Properties predicted by machine learning for materials that may not exist (not simulated directly).

We ran ML-r2SCAN+rVV10 with HSE06 band edges on 1L-MoSi$_{2}$N$_{4}$/Sb(0001) (remark: this method failed a lab check) and found that its electron barrier is 0.59 eV. When monolayer GaS on Ti2CCl2 is calculated with ML-r2SCAN+rVV10 with HSE06 band edges (remark: this method failed a lab check), the electron barrier is 1.10 eV. When 1L-PbI$_{2}$/Ru(0001) is calculated with ML-r2SCAN+rVV10 with HSE06 band edges (remark: this method failed a lab check), the electron barrier is 0.02 eV. When 1L-ZrS$_{2}$/ZrSiS is calculated with ML-r2SCAN+rVV10 with HSE06 band edges (remark: this method failed a lab check), the electron barrier is 0.28 eV. We ran ML-r2SCAN+rVV10 with HSE06 band edges on monolayer antimonene on Pt(100) (remark: this method failed a lab check) and found that its electron barrier is 0.99 eV. We ran ML-r2SCAN+rVV10 with HSE06 band edges on monolayer WSi2N4 on TiC(100) (remark: this method failed a lab check) and found that its electron barrier is 1.39 eV. We ran ML-r2SCAN+rVV10 with HSE06 band edges on 1L-PtSe$_{2}$/Td-MoTe$_{2}$ (remark: this method failed a lab check) and found that its electron barrier is 0.81 eV. When 1L-BiOI/Cd(10-10) is calculated with ML-r2SCAN+rVV10 with HSE06 band edges (remark: this method failed a lab check), the electron barrier is -0.42 eV. We ran ML-r2SCAN+rVV10 with HSE06 band edges on 1L-PtS$_{2}$/CuZn(110) (remark: this method failed a lab check) and found that its electron barrier is 1.01 eV. We ran ML-r2SCAN+rVV10 with HSE06 band edges on 1L-InSe/Fe(110) (remark: this method failed a lab check) and found that its electron barrier is 0.65 eV. When monolayer MoSSe (Se side down) on Hf(0001) is calculated with ML-r2SCAN+rVV10 with HSE06 band edges (remark: this method failed a lab check), the electron barrier is 0.79 eV. When 1L-PdSe$_{2}$/CoSi$_{2}$(110) is calculated with ML-r2SCAN+rVV10 with HSE06 band edges (remark: this method failed a lab check), the electron barrier is 1.08 eV.